Learned estimates of DFT results for materials that may not exist.

compound & space group & theory & hole mass [m_e] \\
\hline
C4H6Cl4B2Pt & P-1 & ML-r2SCAN+rVV10 & 7.3 \\